Crystal & Symmetry & Case & Method & Migration barrier Em [eV] \\
\hline
ordered In0.5Al0.5N & Pna2_1 & migration of the N vacancy, ion charge: -3, path: the easiest & ML-r2SCAN on a learned potential's paths & 1.95 \\
Tl3Al2Y8Se3 & Pm-3m & diffusion of interstitial Se, path: the easiest & ML-r2SCAN+rVV10 on a learned potential's paths & 1.06 \\